Estimates from a network trained on simulations for real and hypothetical materials (not calculations)

Compound  Symmetry  Case  Functional  Remark  Result
a-Si<sub>0.8</sub>Ho<sub>0.2</sub>O<sub>1.9</sub>/GaN interface  -  -  ML-r2SCAN with hybrid band edges  a learned potential made the glass; this method failed a lab check; 4f levels left out  conduction band offset (barrier for electrons) 3.54 eV
(1 0 1) La<sub>2</sub>Te surface  I4/mmm  -  ML-DFT (r2SCAN)  -  specific surface energy 0.82 J m-2
tetragonal MoO<sub>2</sub>(100) on top of rhombohedral BaSiF<sub>6</sub>(10-10)  -  -  ML-r2SCAN+rVV10 with HSE06 band edges  this method failed a lab check  n-type Schottky barrier 5.07 eV
Ir<sub>6</sub>Ge<sub>2</sub>B  P-62m  -  ML-DFT (r2SCAN)  -  plasma frequency ω<sub>p</sub> 3.24 eV
I4/mmm Ba3In2O6(001) on P4/mbm Mo3B2(100)  -  -  ML-r2SCAN+rVV10  this method failed a lab check  separation work 2.19 J m-2
titanium lanthanum aluminum oxynitride glass (Ti<sub>0.56</sub>La<sub>0.28</sub>Al<sub>0.16</sub>O<sub>1.145</sub>N<sub>0.423</sub>)  -  -  ML-r2SCAN+rVV10  a learned potential made the glass  mass density ρ<sub>m</sub> 4.76 g/cm^3
ScRu/InP(110) contact  -  -  ML-r2SCAN with HSE06 band edges  this method failed a lab check  n-type Schottky barrier 0.19 eV
rhombohedral LiTaO<sub>3</sub>(11-20)/orthorhombic Ca<sub>2</sub>Al<sub>2</sub>O<sub>5</sub>(010) heterointerface  -  -  ML-r2SCAN+rVV10 with HSE06 band edges  -  VBM of LiTaO<sub>3</sub> relative to Ca<sub>2</sub>Al<sub>2</sub>O<sub>5</sub> -1.11 eV
Al<sub>0.82</sub>Mg<sub>0.18</sub>O<sub>x</sub> glass  -  -  ML-hybrid DFT (HSE06)  a learned potential made the glass  predicted E<sub>g</sub> (with band tails) 5.02 eV
Li2SiS3  Cmc21  (100) surface  ML-DFT (r2SCAN)  -  ionization energy 6.15 eV
junction between BiLuO<sub>3</sub> and Ba<sub>x</sub>Pb<sub>1−x</sub>HfO<sub>3</sub> (x = 0.5), coherently strained to (001)-oriented KTa<sub>0.25</sub>Nb<sub>0.75</sub>O<sub>3</sub>  -  -  an ML model of a dielectric-dependent hybrid + SOC  this method failed a lab check  VBM of BiLuO<sub>3</sub> relative to Ba<sub>0.5</sub>Pb<sub>0.5</sub>HfO<sub>3</sub> 0.57 eV
Sc2InCu7O9  Pnma  -  ML-DFT (r2SCAN)  -  elastic shear modulus 37.3 GPa
Ba<sub>6</sub>FeRh<sub>3</sub>O<sub>12</sub>  R32  -  ML-r2SCAN+U  -  elastic shear modulus 51 GPa
CaBiO2Br  R3c  -  ML-r2SCAN+rVV10, averaged at 300 K  -  ⟨m<sub>h</sub>*⟩ 3.3 m_e
K<sub>3</sub>ZnBr<sub>5</sub>  I4/mcm  -  ML-hybrid DFT (HSE06)  -  predicted band gap 4.84 eV
Cs<sub>2</sub>Na<sub>28</sub>Se<sub>3</sub>Br<sub>11</sub>  Pmn2<sub>1</sub>  -  ML-hybrid DFT (HSE06)  -  predicted band gap 0.00 eV
Zr<sub>4</sub>P<sub>3</sub>  I-43d  -  ML-DFT (r2SCAN)  -  resistivity ρ at 300 K 87 μΩ·cm
GaAl3As4  P-43m  As vacancy  ML-DD-RSH-CAM  further charges may be stable  (0/-1) level relative to the valence band maximum 1.40 eV
(1 0 0) Cs<sub>2</sub>NbSeCl<sub>5</sub> surface  I4mm  -  an ML model of the study of adsorption in HSE06+D4 (starting from r2SCAN+rVV10's structures)  -  ΔE<sub>ads</sub> of H (HSE06-D4) 0.04 eV
Ba<sub>2</sub>Ge<sub>2</sub>C<sub>3</sub>  C2/m  -  ML-DFT (r2SCAN)  -  predicted band gap 0.00 eV
(0 0 1) TmOsRh surface  Imma  -  ML-DFT (r2SCAN)  -  WF 3.77 eV
barium tungstate  I-4  -  ML-hybrid DFT (HSE06)  -  predicted band gap 6.47 eV
W<sub>8</sub>Sb<sub>16</sub>O<sub>47</sub>S  P1  -  ML-r2SCAN and HSE06  -  high-frequency dielectric constant 5.03
ScCu<sub>2</sub>Ga/CdSe(10-10) contact  -  -  ML-DFT (r2SCAN)  -  interface energy -0.74 J m-2